| Compound | Symmetry | System | Functional | Remark | Result |
|---|---|---|---|---|---|
| monoclinic Ga2Si2O7 | No. 15 | Ga self-interstitial, growth conditions giving the lowest defect formation energy | ML-r2SCAN with HSE06 band edges | further charges may be stable | formation energy with Fermi level in mid gap 1.9 eV |
| rhombohedral NbTa3Li4O12 | No. 146 | O-site N, growth conditions giving the lowest defect formation energy | ML-r2SCAN with HSE06 band edges | further charges may be stable | formation energy with Fermi level in mid gap 2.1 eV |
| rhombohedral ZrRa4S6 | No. 167 | Ra monovacancy | an ML model of the study of a defect (r2SCAN, against HSE06's band edges, with one trapped carrier's self-interaction removed) | further charges may be stable | defect's formation energy in mid-gap, under the growth that favours it 0.7 eV |
| BaAgSF | P4/nmm | S on F's site, in the growth that favours it most | ML-r2SCAN with HSE06 band edges | further charges may be stable | formation energy with Fermi level in mid gap 2.2 eV |
| rhombohedral InCdAsS | No. 160 | interstitial H, growth conditions giving the lowest defect formation energy | ML-r2SCAN+rVV10 with HSE06 band edges | further charges may be stable | formation energy with Fermi level in mid gap 1.3 eV |
| cubic Zn4Te3Se | No. 215 | Zn-site W, growth conditions giving the lowest defect formation energy | ML-r2SCAN+rVV10 with HSE06 band edges | further charges may be stable | formation energy with Fermi level in mid gap 3.4 eV |
| CuRhO2 | R-3m | C on O's site, in the growth that favours it most | ML-r2SCAN with HSE06 band edges | further charges may be stable | formation energy with Fermi level in mid gap 3.5 eV |
| tetragonal Bi2OS2 | No. 129 | Bi-site Ge, growth conditions giving the lowest defect formation energy | ML-r2SCAN+rVV10 with HSE06 band edges | further charges may be stable | formation energy with Fermi level in mid gap 1.5 eV |
| Tm6UO12 | R-3 | Mg on Tm's site, in the growth that favours it most | ML-r2SCAN with HSE06 band edges | further charges may be stable | formation energy with Fermi level in mid gap 1.3 eV |
| cubic MgSe | No. 216 | Mg-site Al | an ML model of the study of a defect (r2SCAN+rVV10, against HSE06's band edges, with one trapped carrier's self-interaction removed) | further charges may be stable | defect's formation energy in mid-gap, under the growth that favours it -0.5 eV |
| tetragonal Zn2OTe | No. 122 | Te self-interstitial, growth conditions giving the lowest defect formation energy | ML-r2SCAN with HSE06 band edges | further charges may be stable | formation energy with Fermi level in mid gap 3.3 eV |
| CsErZnTe3 | Cmcm | interstitial Te, in the growth that favours it most | ML-r2SCAN with HSE06 band edges | further charges may be stable | formation energy with Fermi level in mid gap 1.6 eV |
| CdZnSe2 | I-42d | S on Se's site, in the growth that favours it most | ML-r2SCAN+rVV10 with HSE06 band edges | further charges may be stable | formation energy with Fermi level in mid gap 0.1 eV |
| orthorhombic MgSb2Se4 | No. 62 | Se antisite on the Sb site, growth conditions giving the lowest defect formation energy | ML-r2SCAN+rVV10 with HSE06 band edges | further charges may be stable | formation energy with Fermi level in mid gap 0.9 eV |
| cubic NbInBa2O6 | No. 225 | In-site Mg, growth conditions giving the lowest defect formation energy | ML-r2SCAN with HSE06 band edges | further charges may be stable | formation energy with Fermi level in mid gap -0.8 eV |
| orthorhombic GeSe2 | No. 43 | Ge-site Al, growth conditions giving the lowest defect formation energy | ML-r2SCAN+rVV10 with HSE06 band edges | further charges may be stable | formation energy with Fermi level in mid gap 0.3 eV |
| orthorhombic Zn3Cs2S4 | No. 72 | Zn-site Co | an ML model of the study of a defect (r2SCAN, against HSE06's band edges, with one trapped carrier's self-interaction removed) | further charges may be stable | defect's formation energy in mid-gap, under the growth that favours it 0.1 eV |
| HfSiO4 | I41/a | interstitial Ne | an ML model of the study of a defect (r2SCAN, against HSE06's band edges) | further charges may be stable | defect's formation energy in mid-gap, under the growth that favours it 4.8 eV |
| rhombohedral ScSiSe3 | No. 148 | Se-site N, growth conditions giving the lowest defect formation energy | ML-r2SCAN+rVV10 with HSE06 band edges | further charges may be stable | formation energy with Fermi level in mid gap 2.5 eV |
| cubic Si | No. 227 | interstitial Pd, growth conditions giving the lowest defect formation energy | ML-r2SCAN with HSE06 band edges | further charges may be stable | formation energy with Fermi level in mid gap 1.9 eV |
| monoclinic GaSr2GeN | No. 11 | Sr-site Li, growth conditions giving the lowest defect formation energy | ML-r2SCAN with HSE06 band edges | further charges may be stable | formation energy with Fermi level in mid gap 1.3 eV |
| tetragonal AuCuGa2Se2S2 | No. 82 | Au antisite on the Ga site, growth conditions giving the lowest defect formation energy | ML-r2SCAN+rVV10 with HSE06 band edges | further charges may be stable | formation energy with Fermi level in mid gap 0.9 eV |
| cubic BiCa3N | No. 221 | N-site B, growth conditions giving the lowest defect formation energy | ML-r2SCAN with HSE06 band edges | further charges may be stable | formation energy with Fermi level in mid gap 2.4 eV |
| α-LaB3O6 | - | La self-interstitial, growth conditions giving the lowest defect formation energy | ML-r2SCAN with HSE06 band edges | further charges may be stable | formation energy with Fermi level in mid gap 6.0 eV |
| tetragonal Cd3Mg2Se5 | No. 119 | Mg-site Ga, growth conditions giving the lowest defect formation energy | ML-r2SCAN+rVV10 with HSE06 band edges | further charges may be stable | formation energy with Fermi level in mid gap -0.3 eV |
| rock-salt CdO | - | Cd-site Ag, growth conditions giving the lowest defect formation energy | ML-r2SCAN with HSE06 band edges | further charges may be stable | formation energy with Fermi level in mid gap 0.9 eV |
| tetragonal Y2Mg3O6 | No. 139 | interstitial F | an ML model of the study of a defect (r2SCAN, against HSE06's band edges) | further charges may be stable | defect's formation energy in mid-gap, under the growth that favours it -0.2 eV |
| monoclinic GeSi2O6 | No. 15 | interstitial H | an ML model of the study of a defect (r2SCAN, against HSE06's band edges, with one trapped carrier's self-interaction removed) | further charges may be stable | defect's formation energy in mid-gap, under the growth that favours it 1.0 eV |
| rhombohedral Al6Ge5 | No. 167 | Ge-site P, growth conditions giving the lowest defect formation energy | ML-r2SCAN with HSE06 band edges | further charges may be stable | formation energy with Fermi level in mid gap 0.8 eV |
| cubic CoAs3 | No. 204 | As-site P, growth conditions giving the lowest defect formation energy | ML-r2SCAN with HSE06 band edges | further charges may be stable | formation energy with Fermi level in mid gap 0.0 eV |
| rhombohedral As2Te2Se | No. 166 | interstitial H | an ML model of the study of a defect (r2SCAN+rVV10, against HSE06's band edges) | further charges may be stable | defect's formation energy in mid-gap, under the growth that favours it 1.5 eV |
| orthorhombic Pt3Ta2Se8 | No. 55 | Pt-site Eu, growth conditions giving the lowest defect formation energy | ML-r2SCAN with HSE06 band edges | further charges may be stable | formation energy with Fermi level in mid gap 1.8 eV |